The following values are all machine-learning estimates of the named functional's results, rather than calculations or measurements. Some random noise has been added.

The ML-r2SCAN film-substrate work of separation (including relaxation, with the impurity remaining on the surface where it is more stable) for the Re(0001)-on-PdSi(011) (MnP structure) interface carrying Si at 0.54 monolayer coverage (remark: not checked against measurements) is 2.3 J/m2.
In this work, the interfacial work of separation (both surfaces relaxed, impurity retained by the one that binds it more strongly) for Cu(001) bonded to rutile-type MgF2(110) with O impurities at 7.6e14 cm⁻² in between (remark: not checked against measurements) at the ML-r2SCAN level is 0.5 J/m².
For the interfacial work of separation (both surfaces relaxed, impurity retained by the one that binds it more strongly) of the Rh(001)/delafossite-type PtCoO2(01-12) stack with F at 5.8 atoms per nm² between the layers (remark: not checked against measurements), ML-r2SCAN yields about 1.2 J/m2.
In this work, the relaxed work of separation (impurity left on the energetically preferred surface) for an interface holding H at an areal density of 8.3 nm^-2 between Pt(111) and O-ended delafossite-type PtCoO2(0001) (remark: not checked against measurements) at the ML-r2SCAN level is 0.7 J/m2.
At the ML-r2SCAN level, the work of separation for the Cr(110)-on-CaF2(111) (fluorite structure) interface carrying 7.9 Zr atoms per square nanometre (remark: not checked against measurements) is 1.2 J/m2.
For the work of separation (relaxed separated slabs minus the joined interface, per unit area, with the impurity on its preferred side) for the Pt(001)/WO3(001) (monoclinic tungsten trioxide structure) boundary decorated with 12.9 atoms of H per square nanometre (remark: this method failed a lab check: a work of adhesion's change between two substrates), the ML-r2SCAN+rVV10 value is about 0.4 J/m2.
Using ML-r2SCAN, we find that the work of separation for a film of Sn(100) on SrO(110) (rock salt structure) with S at a coverage of 0.92 ML at the interface (remark: not checked against measurements) is 0.9 J/m2.
The relaxed separation work that ML-r2SCAN+rVV10 assigns to Ti5Si3(10-10) (Mn5Si3 structure) covered first with an amount of F equivalent to 1/3 ML and then with V(110) (remark: this method has passed no lab check, and failed one on pairs that react) is 2.8 J/m2.
Property: impurity-modified work of separation; system: a layer of AgMg(110) on a substrate of ZrO2(111) (baddeleyite structure) with a sheet density of 7.4e14 C atoms per cm² sandwiched between them (remark: this method failed a lab check: a work of adhesion's change between two substrates); ML-r2SCAN+rVV10 value: 0.9 J/m2.
If ML-r2SCAN+rVV10 is used for CuPd(110) in contact with RuO2(100) (rutile structure) across an interface containing H at a dose of 7.2e14 cm^-2 (remark: this method has passed no lab check, and failed one on pairs that react), the resulting relaxed work of separation is 1.5 J/m².
Method: ML-r2SCAN+rVV10; property: relaxed separation energy per unit area; structure: the Cu3Au(111)/ZrO2(101) (tetragonal zirconia structure) stack with 13.2 atoms/nm² of H between the layers (remark: this method failed a lab check: a work of adhesion's change between two substrates); value: 0.81 J/m².
